Co1 Mn2 O7 Te1 V1 in Pc, #7; ML-r²SCAN+U shifted to the HSE06 gap; refractive index extrapolated to infinite wavelength: 2.29
Ga7 Ir8 Mn8 Sn1 Zn8 in P3, #143; ML-r2SCAN; largest on-site spin moment (sphere-integrated): 3.79 μ_B
K2Rb14ZnNi7Se16 in P-1; ML-r²SCAN+rVV10; highest longitudinal-optic mode frequency at the Brillouin zone centre: 285 cm^-1
Rb3 S4 Ta1 in Pnma, #62; ML-r²SCAN+rVV10; cohesive energy E_c: 4.38 eV per atom